ML-r2SCAN+rVV10 shifted to the HSE06 gap predicts that H₁₃PbC₁₇N₃Cl₂ (C2) has a constringence of 12.5. ML-r2SCAN+rVV10 shifted to the HSE06 gap gives LiAs3O8 (C2/c) a constringence of 38.2. ML-r2SCAN+U shifted to the HSE06 gap gives LaCrSeO6 (P2) a constringence of 30.5. ML-r2SCAN shifted to the HSE06 gap gives Cs₃Sr₂P₇O₂₁ (P1̄) a constringence of 78. ML-r2SCAN shifted to the HSE06 gap predicts that K6OSeI2 (Fm-3m) has a constringence of 13.8. ML-r2SCAN+rVV10 shifted to the HSE06 gap gives C₃₀H₃₇NTe₆ (P1) a constringence of 7.5. ML-r2SCAN shifted to the HSE06 gap predicts that Nd₃Ge₃Bi₇S₄O₁₇ (P4mm) has a constringence of 12.6. ML-r2SCAN+rVV10 shifted to the HSE06 gap gives C₁₆H₆AuCuF₁₀S₂ (P1) a constringence of 16.4. ML-r2SCAN shifted to the HSE06 gap predicts that Rb₄TaNbSi₈O₂₃ (Cc) has a constringence of 49.1. ML-r2SCAN+rVV10 shifted to the HSE06 gap gives K₂Rb₂ScTl₃Cl₁₂ (P2₁/c) a constringence of 14.3. ML-r2SCAN shifted to the HSE06 gap gives RbZnBeSe2 (Cmme) a constringence of 12.3. ML-r2SCAN+rVV10 shifted to the HSE06 gap predicts that Sr₂Tl₆CdSe₆O₁₈ (C2/m) has a constringence of 21.0.